Surrogate-model predictions for materials that may not exist (not calculations):

[ML-hybrid DFT (HSE06)] tetragonal TlTaO3 in No. 92, F at the O position (remark: further charges may be stable): donor level (+/0) above Ev = 2.76 eV
[ML-r2SCAN+rVV10 with HSE06 band edges] monoclinic V2O3(SeO3)2 in No. 14, Mo at the vanadium position (remark: further charges may be stable): donor level (+/0) above Ev = 2.39 eV
[ML-hybrid DFT (HSE06)] monoclinic RhP2 in No. 14, O at the P position (remark: further charges may be stable): donor level (+/0) above Ev = 0.46 eV
[ML-hybrid DFT (HSE06)] rhombohedral Mg2Al3CrS8 in No. 166, Cr self-interstitial (remark: further charges may be stable): donor level (+/0) above Ev = 2.49 eV
[ML-r2SCAN with HSE06 band edges] orthorhombic Rb3IO5 in No. 63, O vacancy (remark: further charges may be stable): donor level (+/0) above Ev = 1.44 eV
[ML-r2SCAN with HSE06 band edges] orthorhombic Ta2Pd3Se8 in No. 55, I at the Se position (remark: further charges may be stable): donor level (+/0) above Ev = 0.97 eV
[ML-DD-RSH-CAM] trigonal Li2Sn2Te3 in No. 164, Cr at the Sn position (remark: further charges may be stable): donor level (+/0) above Ev = 0.01 eV
[ML-DD-RSH-CAM] monoclinic BaIn2O4 in No. 14, interstitial H atom (remark: further charges may be stable): donor level (+/0) above Ev = 3.80 eV
[ML-DD-RSH-CAM] monoclinic La2GeTe4 in No. 12, interstitial H atom (remark: further charges may be stable): donor level (+/0) above Ev = 0.73 eV
[ML-hybrid DFT (HSE06)] orthorhombic SiS2 in No. 72, P at the Si position (remark: further charges may be stable): donor level (+/0) above Ev = 2.10 eV
[ML-r2SCAN with HSE06 band edges] tetragonal Al2CS in No. 115, Co at the Al position (remark: further charges may be stable): donor level (+/0) above Ev = 0.72 eV
[ML-hybrid DFT (HSE06)] monoclinic Mn2Zr3S8 in No. 12, Se at the Mn position (remark: further charges may be stable): donor level (+/0) above Ev = 0.69 eV
[ML-r2SCAN with HSE06 band edges] monoclinic YScO2Se in No. 11, F at the Se position (remark: further charges may be stable): donor level (+/0) above Ev = 2.74 eV
[ML-hybrid DFT (HSE06)] monoclinic BaCa(CO3)2 in No. 11, Mg at the O position (remark: further charges may be stable): donor level (+/0) above Ev = 3.50 eV
[ML-r2SCAN with HSE06 band edges] Ca2SiO4 in R-3, Cl on O's site (remark: further charges may be stable): donor level (+/0) above Ev = 5.03 eV
[ML-DD-RSH-CAM] cubic ScNiSb in No. 216, W at the Sb position (remark: further charges may be stable): donor level (+/0) above Ev = 0.03 eV
[ML-r2SCAN with HSE06 band edges] 1:2 ordered perovskite Ba3MgNb2O9, W at the Nb position (remark: further charges may be stable): donor level (+/0) above Ev = 3.64 eV
[ML-r2SCAN+rVV10 with HSE06 band edges] tetragonal KSb2 in No. 113, interstitial H atom (remark: further charges may be stable): donor level (+/0) above Ev = 0.64 eV
[ML-hybrid DFT (HSE06)] monoclinic B4V2O11 in No. 3, vanadium vacancy (remark: further charges may be stable): donor level (+/0) above Ev = 1.18 eV
[ML-hybrid DFT (HSE06)] orthorhombic RbNa2BO3 in No. 59, B self-interstitial (remark: further charges may be stable): donor level (+/0) above Ev = 2.91 eV
[ML-hybrid DFT (HSE06)] LiPbVO4 in P21/m, Ga on Pb's site (remark: further charges may be stable): donor level (+/0) above Ev = 2.51 eV
[ML-hybrid DFT (HSE06)] LaAlCO in P63mc, F on O's site (remark: further charges may be stable): donor level (+/0) above Ev = 1.83 eV
[ML-DD-RSH-CAM] tetragonal LiAl3P2S2 in No. 115, Se at the P position (remark: further charges may be stable): donor level (+/0) above Ev = 3.02 eV
[ML-hybrid DFT (HSE06)] tetragonal Sr3Al2O6 in No. 139, Ce at the Sr position (remark: further charges may be stable): donor level (+/0) above Ev = 3.78 eV
[ML-r2SCAN+rVV10 with HSE06 band edges] orthorhombic GeAsS in No. 52, P at the S position (remark: further charges may be stable): donor level (+/0) above Ev = 0.76 eV
[ML-r2SCAN with HSE06 band edges] hexagonal LiMg2RuH7 in No. 194, vanadium at the Mg position (remark: further charges may be stable): donor level (+/0) above Ev = 2.84 eV
[ML-hybrid DFT (HSE06)] YCuO2 in P63/mmc, interstitial H (remark: further charges may be stable): donor level (+/0) above Ev = 1.49 eV
[ML-DD-RSH-CAM] monoclinic HfF4 in No. 14, F vacancy (remark: further charges may be stable): donor level (+/0) above Ev = 8.97 eV
[ML-hybrid DFT (HSE06)] Hg4BeSe5 in I-4, Br on Se's site (remark: further charges may be stable): donor level (+/0) above Ev = 0.60 eV
[ML-DD-RSH-CAM] orthorhombic NbAsO4 in No. 33, antisite Nb on the As sublattice (remark: further charges may be stable): donor level (+/0) above Ev = 3.51 eV
[ML-r2SCAN+rVV10 with HSE06 band edges] monoclinic NH4Y(Si2O4)(SO4)·H2O in No. 14, H vacancy (remark: further charges may be stable): donor level (+/0) above Ev = 1.07 eV
[ML-r2SCAN+rVV10 with HSE06 band edges] rhombohedral ScSb3Te6 in No. 166, Cr at the Sc position (remark: further charges may be stable): donor level (+/0) above Ev = 0.01 eV